Surrogate-model predictions

PrMg(111)/monoclinic MoO2(100) | ML-predicted r2SCAN+rVV10 | work of separation per unit area 3.32 J/m2
TaSe3(10-2)/Pt2Si(101) | ML-predicted r2SCAN+rVV10 | work of separation per unit area 0.97 J/m2